Properties predicted by machine learning for possibly hypothetical materials (not first-principles results)

Calculations on Mn₂AlSi (space group I4/mmm, No. 139) with ML-r2SCAN yield an electron-phonon resistivity at 300 K of 24 μΩ-cm.
Calculations on a Ni-for-Mg substitution in barium magnesium tetrafluoride (BaMgF₄) (space group Cmc2₁, No. 36) with ML-r²SCAN with HSE06 band edges (remark: further charges may be stable) yield a (+/0) thermodynamic transition level above the valence band edge of 2.6 eV.
Calculations on the (100) surface of YWN₃ (space group I4₁md, No. 109) with ML-r2SCAN yield an ionisation energy of 4.9 eV.
Calculations on Pd₅Ag₂Si₃ (space group Pmc2₁, No. 26) with ML-r2SCAN yield an estimated bandgap of 0.0 eV.
Calculations on the orthorhombic MoO₃(100)/rhombohedral RbLaO₂(101̄4) interface with ML-r²SCAN+rVV10 (remark: this method failed a lab check) yield a work of separation W_sep of 0.6 J m-2.
With ML-r2SCAN, we obtain for the a-SiO₂/a-HfO₂ heterostructure with a ternary oxide interlayer of 75 cation% Yb and 25 cation% Li (remark: a learned potential made the glass; this method failed a lab check; the HfO2 is largely crystalline) a ΔVth of -0.50 V.
Calculations on the (101̄0) surface of silicon ditelluride (SiTe₂) (space group P6₃/mmc, No. 194) with ML-RPBE yield an O adsorption energy (RPBE) of 0.4 eV.
Calculations on interstitial H in boron(III) fluoride (BF₃) (space group P3̄m1, No. 164) with an ML model of the study of a defect (r²SCAN, against HSE06's band edges, with one trapped carrier's self-interaction removed) (remark: further charges may be stable) yield an E_f(defect) at EF = (EV + EC)/2 for the most favorable chemical potentials of 1.9 eV.
Calculations on the (001) surface of Cr(SeO₄)F (space group C2/c, No. 15) (from the bulk band edges) with ML-HSE06 yield an ionisation energy of 9.8 eV.
Calculations on amorphous B84Ta16 oxide with ML-r2SCAN (remark: a learned potential made the glass) yield a low-frequency dielectric constant of 5.6.
Calculations on Cs₂Li₃Ag₃S₄ (space group I222, No. 23) with ML-r2SCAN yield an optical dielectric constant of 4.5.
With ML-r²SCAN+rVV10, we obtain for Hf-ended SrHfO₃(101) (orthorhombic perovskite type) with a Pb(001) overlayer (remark: this method failed a lab check) a work of separation W_sep of 0.6 J m-2.
Calculations on spinel Dy₂MgS₄ (at 300 K) with ML-r²SCAN+rVV10 yield a κ_lat without phonon-isotope scattering of 7 W/m-K.
Calculations on Ca2TaCu12Se9O34 (space group P3121) with ML-r2SCAN yield an estimated bandgap of 0.3 eV.
With ML-r²SCAN+rVV10, we obtain for a neutral Be vacancy in Be₅Sb₂Te₄ (space group Pnma, No. 62) (Be-rich) a ΔEf of 1.3 eV.
Calculations on amorphous SiO₂-Al₂O₃-BaO-ZrO₂ (19.8 mol% Al₂O₃, 16.8 mol% BaO and 13.2 mol% ZrO₂, balance SiO₂) with ML-r²SCAN+rVV10 (remark: a learned potential made the glass) yield a Young's modulus (Y) of 76 GPa.
Calculations on Mo₂Ni₆P₃ (space group Pm3̄m, No. 221) with ML-r2SCAN yield a ΔHf of -0.4 eV/atom.
Calculations on PbZr0.25Ti0.75O3/KTa0.5Nb0.5O3 on LSAT(001) with an ML model of a dielectric-dependent hybrid + SOC (remark: this method failed a lab check) yield a ΔEc (second layer relative to the first layer) of -0.2 eV.
Calculations on Sr₈Ca₄ThSnO₁₅ (space group P3̄1m, No. 162) with ML-r2SCAN yield a r2SCAN electronic dielectric constant of 4.0.
Calculations on the PbTiO₃–CaZrO₃ heterointerface (substrate: Sr₀.₅Pb₀.₅SnO₃(001)) with an ML model of a dielectric-dependent hybrid + SOC (remark: this method failed a lab check) yield a ΔEc (second layer relative to the first layer) of 2.3 eV.
With ML-r²SCAN with HSE06 band edges, we obtain for Sn on Bi's site in Bi6HfO8(SbO4)2 (space group C2) (remark: further charges may be stable) a (+/0) thermodynamic transition level above the valence band edge of 1.9 eV.
With ML-r2SCAN, we obtain for a-HfSiO₄ with a BeSn overlayer (remark: a learned potential made the glass) an unrelaxed W_sep of 1.0 J m-2.
With ML-HSE06 + SOC, we obtain for Ge0.875Sn0.125/Hg0.6875Mg0.3125Se on ZnTe(001) (remark: this method failed a lab check) a ΔEv (first layer relative to the second layer) of 1.1 eV.
With ML-r2SCAN, we obtain for Ti2Ru3Ge (space group P-3m1) a rigidity modulus of 130 GPa.